Estimates, from a fitted model

Columns: ML-estimated static dielectric constant; ML-estimated band gap [eV]; ML-estimated melting point [K]
Al0.9B0.1Sb: 12.9, 1.3, 1158
BaTi3TeO9: 44.2, 3.0, 1562
Nd2TmClO4: 14.6, 4.7, 2168
O49H26: 4.34, 3.2, 246
Sr2PrNbO6: 32.6, 3.8, 2461
Na2HoMoPO8: 9.1, 3.6, 1237
P21/c La2CoPdO6: 18.9, 0.77, 1799
Lu0.1Ce0.9VO4: 12.1, 1.9, 2024
Na6In4O9: 10.8, 3.6, 1623
Ca4Ti2Ta2O13: 61, 3.4, 2318
Ta2WO8: 56, 3.4, 1932
C2/c K2SnF6: 6.9, 7.3, 972
P21/c Li2RuWO6: 22.3, 1.2, 1410
Be0.37Mg0.63O: 9.3, 8.2, 2312
Cu8GeO6: 8.9, 1.9, 1330
LiAuO2: 10.2, 1.9, 1124
Sc0.61Al0.39N: 29.3, 2.7, 2341
SnTe0.95Se0.05: 160, 0.22, 1020
Fe0.744Hg0.186O: 18.0, 1.4, 1473
P-1 PC2O2N3: 3.47, 5.7, 349
Nb6C2NO16F3: 31.0, 3.2, 1285
Ba2SbTaO6: 57, 3.1, 1745
Fe2V2S7: 18.3, 0.54, 1250
Sr0.65La0.35FeO3: 30.9, 1.1, 1728